Estimated by a model fitted to DFT

{"compound": "alpha-GaN", "system": "(Mn_Ga–Clᵢ) defect complex", "method": "surrogate DFT-HSE06", "remark": "shallow levels aren't counted", "transition level below conduction band (0/-1) [eV]": 0.5}
{"compound": "α-Al₂O₃", "space_group": "R-3c, No. 167", "system": "(F_O–Mo_Al) defect complex", "method": "estimated DFT-HSE06", "binding energy (positive if they attract) (Fermi level at the conduction band's bottom) [eV]": 2.32}
{"compound": "hexagonal GeO₂", "system": "(C_O–La_Ge) defect complex", "method": "surrogate DFT-HSE06", "binding energy (positive if they attract) (Fermi level at mid-gap) [eV]": 2.14}
{"compound": "hexagonal BN", "system": "(Be_B–Cl_N) defect complex", "method": "estimated DFT-HSE06", "binding energy (positive if they attract) (Fermi level at mid-gap) [eV]": 3.29}
{"compound": "4H-SiC", "system": "(Ge_Si–Beᵢ) defect complex", "method": "ML-predicted DFT-HSE06", "binding energy (positive if they attract) (Ge_Si(0) + Be_i(0) → Ge_Si–Be_i(0)) [eV]": 0.03}
{"compound": "monoclinic ZrHfO₄", "space_group": "Pc, No. 7", "system": "(Ag_Hf–F_O) defect complex, modeled as an ordered alloy", "method": "estimated DFT-HSE06", "remark": "shallow levels aren't counted", "transition level above valence band (+1/0) [eV]": 0.64}
{"compound": "wurtzite AlN", "space_group": "P6₃mc, No. 186", "system": "(Zn_Al–Mnᵢ) defect complex", "method": "estimated DFT-HSE06", "remark": "shallow levels aren't counted", "transition level above valence band (+1/0) [eV]": 2.69}
{"compound": "wurtzite BeO", "space_group": "P6₃mc, No. 186", "system": "(Coᵢ–Nᵢ) defect complex", "method": "ML-DFT-HSE06", "binding energy (positive if they attract) (Co_i(+2) + N_i(+1) → Co_i–N_i(+3)) [eV]": -0.98}
{"compound": "monoclinic ZrO₂", "space_group": "P2₁/c, No. 14", "system": "(W_Zr–Y_Zr) defect complex", "method": "surrogate DFT-HSE06", "binding energy (positive if they attract) (W_Zr(-1) + Y_Zr(-1) → W_Zr–Y_Zr(-2)) [eV]": -0.12}
{"compound": "tetragonal TiSrO₃", "space_group": "I4/mcm, No. 140", "system": "(Ni_Ti–Cᵢ) defect complex", "method": "estimated DFT-HSE06", "binding energy (positive if they attract) (Ni_Ti(0) + C_i(+4) → Ni_Ti–C_i(+4)) [eV]": 0.64}
{"compound": "hexagonal La₂O₃", "system": "(Ag_La–Al_La) defect complex", "method": "estimated DFT-HSE06", "remark": "shallow levels aren't counted", "transition level above valence band (-2/-3) [eV]": 5.08}
{"compound": "ZnSe", "space_group": "F-43m", "system": "W migration by the vacancy mechanism, zinc-blende, on Zn's site, paired with a vacancy of Zn, charge -1", "method": "ML-predicted DFT-r2SCAN", "migration barrier [eV]": 1.87}